Output of a DFT surrogate for real and hypothetical materials:

With ML-r2SCAN, we obtain for Sr₂OSe (space group Pmmn) a κL (avg., isotopically pure, 300 K, r2SCAN-BTE) of 4.1 W m-1 K-1. Calculations on LiPtIO6 (space group P-31c) (temperature: 300) with ML-r2SCAN yield a κL (avg., isotopically pure, 300 K, r2SCAN-BTE) of 10.6 W m-1 K-1. With ML-r2SCAN+rVV10, we obtain for Cs₂ThAt₆ (space group P2/c) (temperature: 300) a κL (avg., isotopically pure, 300 K, r2SCAN-BTE) of 0.240 W m-1 K-1. Calculations on K₄Be₄Sn₃Bi₂F₂₄ (space group Cm) (300 K) with ML-r2SCAN yield a lattice thermal conductivity κ_pure of isotopically pure material of 0.53 W m-1 K-1. With ML-r2SCAN, we obtain for CeSi₂Ge₄N₉ (space group Pca2₁) (300 K) a lattice thermal conductivity κ_pure of isotopically pure material of 9.4 W m-1 K-1. With ML-r2SCAN, we obtain for Sr10(PO4)6Se (space group P-3) (at 300 K) a lattice thermal conductivity κ_pure of isotopically pure material of 0.91 W m-1 K-1. With ML-r2SCAN, we obtain for Na₇O₂(PO₄) (space group Pca2₁) (300 K) a lattice thermal conductivity κ_pure of isotopically pure material of 1.34 W m-1 K-1. With ML-r2SCAN, we obtain for NaLaGeO4 (space group Pnma) (at 300 K) a lattice thermal conductivity κ_pure of isotopically pure material of 3.09 W m-1 K-1. Calculations on Cs5SnP3 (space group P21/c) with ML-r2SCAN yield a κL (avg., isotopically pure, 300 K, r2SCAN-BTE) of 0.295 W m-1 K-1. With ML-r2SCAN, we obtain for NaLaTiO4 (space group P4/nmm) (at 300 K) a lattice thermal conductivity κ_pure of isotopically pure material of 2.99 W m-1 K-1. With ML-r2SCAN+rVV10, we obtain for ordered Sr₂BeCd₀.₅Hg₀.₅S₄ (space group I4̄2m) a κL (avg., isotopically pure, 300 K, r2SCAN-BTE) of 1.13 W m-1 K-1. Calculations on SrCuNiF₆ (space group C2) (300 K) with ML-r2SCAN+U yield a lattice thermal conductivity κ_pure of isotopically pure material of 2.52 W m-1 K-1. With ML-r2SCAN+rVV10, we obtain for ordered BaGe₂Te₁.₅Se₃.₅ (space group Cc) a κL (avg., isotopically pure, 300 K, r2SCAN-BTE) of 0.297 W m-1 K-1. With ML-r2SCAN, we obtain for AgZn2GaTe4 (space group I-42m) a κL (avg., isotopically pure, 300 K, r2SCAN-BTE) of 4.5 W m-1 K-1. Calculations on Bi₃Te₄AsIr₄ (space group P2₁) with ML-r2SCAN yield a κL (avg., isotopically pure, 300 K, r2SCAN-BTE) of 9.8 W m-1 K-1. With ML-r2SCAN, we obtain for ZnP₂ (space group Pna2₁) a κL (avg., isotopically pure, 300 K, r2SCAN-BTE) of 20.5 W m-1 K-1. Calculations on Zn₂V₂O₇ (space group C2/c) (temperature: 300) with ML-r2SCAN yield a κL (avg., isotopically pure, 300 K, r2SCAN-BTE) of 2.44 W m-1 K-1. With ML-r2SCAN, we obtain for NaSnB₃ (space group Pnnm) (temperature: 300) a κL (avg., isotopically pure, 300 K, r2SCAN-BTE) of 4.2 W m-1 K-1. Calculations on Ca₆PN₂Br₃ (space group C2/m) (300 K) with ML-r2SCAN+rVV10 yield a lattice thermal conductivity κ_pure of isotopically pure material of 2.97 W m-1 K-1. Calculations on Sn3As2Pt5S5 (space group Pna21) (at 300 K) with ML-r2SCAN yield a lattice thermal conductivity κ_pure of isotopically pure material of 6.5 W m-1 K-1. With ML-r2SCAN+U, we obtain for Co2As2O7 (space group Fd-3m) (at 300 K) a lattice thermal conductivity κ_pure of isotopically pure material of 3.19 W m-1 K-1. With ML-r2SCAN, we obtain for KTbGeO₄ (space group Pnma) (300 K) a lattice thermal conductivity κ_pure of isotopically pure material of 3.24 W m-1 K-1. With ML-r2SCAN, we obtain for Y₂O₂Se (space group P3̄m1) (300 K) a lattice thermal conductivity κ_pure of isotopically pure material of 16.0 W m-1 K-1. With ML-r2SCAN+U, we obtain for GeIrVO₆ (space group C2/c) (300 K) a lattice thermal conductivity κ_pure of isotopically pure material of 14.7 W m-1 K-1. Calculations on ordered Cd₀.₈Mg₀.₂Se (space group P2) with ML-r2SCAN+rVV10 yield a κL (avg., isotopically pure, 300 K, r2SCAN-BTE) of 3.9 W m-1 K-1. With ML-r2SCAN+rVV10, we obtain for KLiMnS₂ (space group I4̄m2) (temperature: 300) a κL (avg., isotopically pure, 300 K, r2SCAN-BTE) of 2.72 W m-1 K-1. With ML-r2SCAN, we obtain for Y₂Mg₄C₃Se (space group P6₃/mmc) (temperature: 300) a κL (avg., isotopically pure, 300 K, r2SCAN-BTE) of 4.9 W m-1 K-1. With ML-r2SCAN, we obtain for Sr3CaMg2Te6 (space group Cc) (at 300 K) a lattice thermal conductivity κ_pure of isotopically pure material of 1.37 W m-1 K-1. With ML-r2SCAN, we obtain for KAlSn₂F₈ (space group P1̄) (300 K) a lattice thermal conductivity κ_pure of isotopically pure material of 1.00 W m-1 K-1. With ML-r2SCAN, we obtain for ordered Ca₃Si₀.₈Ge₁.₂O₇ (space group P3₁) a κL (avg., isotopically pure, 300 K, r2SCAN-BTE) of 1.30 W m-1 K-1. Calculations on ordered Ge₀.₈₇₅Si₀.₁₂₅O₂ (space group Pmmm) with ML-r2SCAN yield a κL (avg., isotopically pure, 300 K, r2SCAN-BTE) of 36 W m-1 K-1. With ML-r2SCAN+rVV10, we obtain for MgBeSe2 (space group I-42d) (temperature: 300) a κL (avg., isotopically pure, 300 K, r2SCAN-BTE) of 22.2 W m-1 K-1.